Estimated by a model fitted to DFT

NiSi(111)/MgB2(10-10) junction | surrogate r²SCAN+rVV10 | separation work: 3.7 J/m^2
HfO2(011) (Pbca)/hexagonal CuAlO2(11-20) junction | surrogate r²SCAN+rVV10 | separation work: 1.8 J/m^2
Nb(110)/CaAgAs(10-10) junction | surrogate r²SCAN+rVV10 (remark: this method failed a lab check: work of separation) | separation work: 2.8 J/m^2
Ta(110)/Ti8Se3(20-1) junction | surrogate r²SCAN+rVV10 | separation work: 4.2 J/m^2
PaAs2(001)/KBr(100) junction | surrogate r²SCAN+rVV10 (remark: this method failed a lab check: work of separation) | separation work: 0.3 J/m^2
Hf3AlN(001)/Lu(0001) junction | surrogate r²SCAN+rVV10 | separation work: 3 J/m^2
Pm-3m ZrRh3(110) on Pm-3m HoTl(110) | surrogate r²SCAN+rVV10 | separation work: 4.2 J/m^2
BaZrO3(100)/KAuO2(010) junction | surrogate r²SCAN+rVV10 | separation work: 0.5 J/m^2
Cu(100)/CuSe2(001) junction | surrogate r²SCAN+rVV10 | separation work: 2.2 J/m^2
ZrTe(10-11)/B6P(10-11) junction | surrogate r²SCAN+rVV10 (remark: this method failed a lab check: work of separation) | separation work: 3.1 J/m^2
RbGeI3(100)/SrSnO3(010) junction | surrogate r²SCAN+rVV10 | separation work: 0.8 J/m^2
Im-3m V(110) on Imma BaPbO3(121) | surrogate r²SCAN+rVV10 (remark: this method failed a lab check: work of separation) | separation work: 5.3 J/m^2
Ta5B6(010)/WP2(010) junction | surrogate r²SCAN+rVV10 | separation work: 3 J/m^2
C2/m Ca3V2O8(201) on I4/mmm Bi2O2Se(112) | surrogate r²SCAN+rVV10 | separation work: 0.6 J/m^2
I4/m Nb5Te4(100) on P-3m1 Li2CeP2(0001) | surrogate r²SCAN+rVV10 (remark: this method failed a lab check: work of separation) | separation work: 0.2 J/m^2
I4/mcm Ta5Ge3(101) on I4/mcm Ba3SiO5(110) | surrogate r²SCAN+rVV10 (remark: this method failed a lab check: work of separation) | separation work: 2.3 J/m^2